Machine-learning estimates for materials that may not exist (not calculations):

| Compound | Symmetry | Theory | Remark | Log moment slope with log volume |
|---|---|---|---|---|
| Ce₆In₂O | Fm3̄m, cubic | ML-DFT-r2SCAN | - | 0.8 |
| Co₃Cu₆Ir₄Rh₈ | I4/mmm, tetragonal | ML-DFT-r2SCAN | - | 0.8 |
| Ru₂MnSn | Immm, orthorhombic | ML-DFT-r2SCAN | - | 0.7 |
| Ba₄MgGa₂Ni₃F₂₄ | P1̄, triclinic | ML-DFT-r2SCAN | - | 0.1 |
| LuHfMn₈Si₇ | Ama2, orthorhombic | ML-DFT-r2SCAN | - | 1.6 |
| Co₅Pt₄ | I4/mmm, tetragonal | ML-DFT-r2SCAN | - | 0.4 |
| HgV₄Ag₁₀ | R3m, rhombohedral | ML-r2SCAN+U | - | 1.0 |
| Ir3Mn2Rh3 | Immm | ML-DFT-r2SCAN | - | 1.0 |
| MFM-300(V(IV)) (C₁₆H₆O₁₀V₂) | - | ML-r2SCAN+rVV10 | - | 0.2 |
| ZrVPd | I4/mmm, tetragonal | ML-DFT-r2SCAN | - | 3.0 |
| Ca₂RuIn | P3m1, trigonal | ML-DFT-r2SCAN | - | 0.7 |
| HoCo₃Cu₂ | P6/mmm, hexagonal | ML-DFT-r2SCAN | 4f moments left out | 0.8 |
| CuInCr₄S₈ | P6₁, hexagonal | ML-DFT-r2SCAN | - | 0.4 |
| CaCu₂(BO₃)₂ | I4̄2m, tetragonal | ML-r2SCAN+U | - | 0.0 |
| ScFe5Ga4 | P4/mmm | ML-DFT-r2SCAN | - | 0.8 |